Estimated by a model fitted to DFT

P31c Si3N4(10-10) on R-3c LaAlO3(10-14) / ML-predicted r2SCAN+rVV10 / work of separation: 3.45 J/m²
K₂Pt(110) (Fm-3m) grown on SrZrO₃(110) (Pm-3m) / ML-predicted r2SCAN+rVV10 / work of separation: 1.18 J/m²